Machine-learning estimates, not calculations

## zinc-blende ZnS, As_Zn substitution paired with substitutional Mg on the Zn sublattice
ML-estimated HSE06 results
remark: shallow levels aren't counted
energy of the +1/-1 transition below the conduction band bottom: 1.18 eV

## zinc-blende AlAs, silver substituting for aluminum next to an extra, interstitial carbon atom
ML-predicted HSE06 results
remark: shallow levels aren't counted
transition level below conduction band (-1/-2): 0.72 eV

## monoclinic ZrO2, W_Zr substitutional defect and one C atom in an interstitial position on neighbouring sites
ML-HSE06 results
remark: shallow levels aren't counted
distance of the +5/+4 level below the conduction band: 2.94 eV

## monoclinic HfO2, Ta-on-Hf substitution in the first coordination shell of the Cu interstitial
ML-estimated HSE06 results
remark: shallow levels aren't counted
+2/+1 level below the conduction band minimum: 1.52 eV

## theta-Al2O3, Si at a site normally held by Al with an extra Fe atom between lattice sites as its nearest neighbour
surrogate HSE06 results
remark: shallow levels aren't counted
transition level below conduction band (+3/+2): 5.01 eV

## C-type Y2O3, nearest-neighbour pair of the Fe_i defect and one Ta atom in place of a host Y atom
ML-HSE06 results
remark: shallow levels aren't counted
transition level below conduction band (-1/-2): 0.22 eV

## 4H-SiC, single P atom replacing Si and a vacant Si site side by side
ML-estimated HSE06 results
remark: shallow levels aren't counted
CBM-referenced depth of ε(-1/-2): 0.82 eV

## A-La2O3, nearest-neighbor pair of a Fe_i interstitial and Si replacing an O atom
ML-predicted HSE06 results
remark: shallow levels aren't counted
charge transition level (+6/+5) below the conduction band minimum: 3.19 eV

## rutile GeO2 [P42/mnm], C on O's site next to Sc on Ge's site
surrogate HSE06 results
remark: shallow levels aren't counted
transition level below conduction band (-1/-2): 0.79 eV

## fluorite CaF2, C in place of one Ca atom next to Cl replacing a F atom
ML-estimated HSE06 results
remark: shallow levels aren't counted
transition level below conduction band (0/-2): 2.75 eV

## rutile SnO2 [P42/mnm], complex of P at a Sn site and a N interstitial
ML-HSE06 results
remark: shallow levels aren't counted
+2/+1 thermodynamic level below the CBM: 1.19 eV

## alpha-quartz SiO2, Ge at a site normally held by Si adjacent to Y on the Si sublattice
ML-predicted HSE06 results
remark: shallow levels aren't counted
0/-1 level below the conduction band minimum: 5.69 eV

## orthorhombic Si2N2O, interstitial Fe beside Ga in place of one O atom
ML-estimated HSE06 results
remark: shallow levels aren't counted
0/-1 level below the conduction band minimum: 2.65 eV

## wurtzite AlN, S on N's site next to Te on N's site
ML-estimated HSE06 results
remark: shallow levels aren't counted
transition level below conduction band (+2/+1): 0.87 eV

## rhombohedral LaAlO3 [R-3c], 1NN complex of the N_O substitutional defect with substitutional Cd on the Al site
ML-predicted HSE06 results
remark: shallow levels aren't counted
ε(+4/+3) measured down from the conduction band edge: 5.08 eV

## litharge-type SnO, Cd_Sn substitutional defect directly beside substitutional O on the Sn site
estimated HSE06 results
remark: shallow levels aren't counted
ε(0/-2) measured down from the conduction band edge: 0.14 eV